formula; symmetry; theory; formation energy per atom [eV/atom]
S6Se15N; Cm; ML-r2SCAN meta-GGA; 0.12
W2MoSe6; Cmcm, #63; ML-r²SCAN+D4; -0.66
RbNdW2O8; C2/c, #15; ML-r²SCANh; -2.76
YbPtGaAl; Pnma, #62; ML-r2SCAN meta-GGA; -0.97